In–Sr–Zn–Hf–O glass (29.9 at.% In, 4.1 at.% Sr, 3.7 at.% Zn, 3.3 at.% Hf and 59.1 at.% O) by ML-r²SCAN+rVV10 (remark: a learned potential made the glass) -> tensile modulus 102 GPa